Formula; Space group; Case; Theory; Remark; Result
CuGeLaN (1 0 2) surface; P4/nmm; -; ML-r2SCAN; -; E_vac − E_F 3.18 eV
P4/mmm TaRu(111) on P-3m1 CaMg2As2(10-11); -; -; ML-r²SCAN+rVV10 with HSE06 band edges; this method failed a lab check; n-SBH 0.63 eV
ZnCdAg4Cl8; R-3; (01-12) surface, from the bulk band edges; ML-r²SCAN+rVV10; -; ionization potential (IP) 6.74 eV
Os (0001)/Ta3N5 (110); -; -; ML-r²SCAN+rVV10; this method failed a lab check; interfacial cleavage energy 2.20 J m⁻²
InNi6Pd8; Cmmm; -; ML-r2SCAN; -; predicted E_gap 0.00 eV
a-As27Si6Se39Te28; -; -; ML-r²SCAN+D3; a learned potential made the glass; formation energy per atom (ΔE_f) -0.02 eV atom⁻¹
CaRuSc2; P4/mmm; Sc/Ca site exchange, charge: 0; ML-r2SCAN; -; ΔE for site exchange of a nearby atom pair 0.68 eV
Sr5Bi2O2S6; P-3m1; -; ML-HSE06; -; ε_inf 6.06
MgAuS; F-43m; -; ML-r2SCAN; -; intrinsic resistivity at 300 K 42.1 μΩ-cm
ScWB3; P-1; -; ML-r2SCAN; -; unscreened plasma frequency 3.33 eV
NbNi2Pt2; C2/c; -; ML-r2SCAN; -; predicted E_gap 0.00 eV
V3Fe2Sn4; C2/m; -; ML-r2SCAN; -; unscreened plasma frequency 1.92 eV
amorphous As59La41 oxide; -; -; ML-r2SCAN; a learned potential made the glass; formation energy per atom (ΔE_f) -2.62 eV atom⁻¹
a-Sb13Ge9As71S7; -; -; ML-r²SCAN+D3; a learned potential made the glass; formation energy per atom (ΔE_f) 0.04 eV atom⁻¹
ScSb/Si (001) Schottky junction, with As segregated at the interface; -; -; ML-r²SCAN with HSE06 band edges; this method failed a lab check; n-SBH 0.17 eV
AuBaLaS2Se; Cmcm; substitutional K on the Ba site (K_Ba), at the allowed chemical potentials that minimize its formation energy; ML-r²SCAN+rVV10 with HSE06 band edges; further charges may be stable; formation energy for E_F in the middle of the band gap -0.23 eV